Estimated by a model fitted to DFT

According to ML-estimated r2SCAN+rVV10, cubic ZnS(110) covered by tetragonal FePd(001) (remark: this method failed a lab check: work of separation) has a work of separation of 1.9 J/m².
According to ML-estimated r2SCAN+rVV10, hexagonal Ru7B3(10-10) covered by hexagonal Ti3Se4(10-10) has a work of separation of 3 J/m².
At the ML-estimated r2SCAN+rVV10 level, Fe(110) on an OsO2(110) (rutile type) substrate (remark: this method has passed no lab check, and failed one on pairs that react) shows a work of separation of 3.4 J/m².
At the ML-estimated r2SCAN+rVV10 level, cubic KBr(100) covered by fcc Rh(111) (remark: this method failed a lab check: work of separation) shows a work of separation of 0.5 J/m².
At the ML-estimated r2SCAN+rVV10 level, hcp Tl(10-10) covered by fcc Pd(111) shows a work of separation of 2.5 J/m².
At the ML-estimated r2SCAN+rVV10 level, trigonal Te(10-10) covered by fcc Rh(100) (remark: this method failed a lab check: work of separation) shows a work of separation of 2.8 J/m².
According to ML-estimated r2SCAN+rVV10, Pm-3m Ca3SnO(110) on R-3c AlF3(10-14) has a work of separation of 1.1 J/m².
According to ML-estimated r2SCAN+rVV10, Pnnm Ti2Se(110) on P21/m Pt6Si5(001) has a work of separation of 3.4 J/m².
At the ML-estimated r2SCAN+rVV10 level, tetragonal MoSi2(001) covered by D022 NbGa3(001) shows a work of separation of 3.1 J/m².
According to ML-estimated r2SCAN+rVV10, orthorhombic BaMgF4(010) covered by CrB-type TaB(010) (remark: this method failed a lab check: work of separation) has a work of separation of 0.7 J/m².
According to ML-estimated r2SCAN+rVV10, tetragonal SnO(001) covered by orthorhombic YCuS2(100) has a work of separation of 0.5 J/m².
At the ML-estimated r2SCAN+rVV10 level, orthorhombic Ca3AsN(100) covered by monoclinic Pt5Se4(001) (remark: this method failed a lab check: work of separation) shows a work of separation of 1.5 J/m².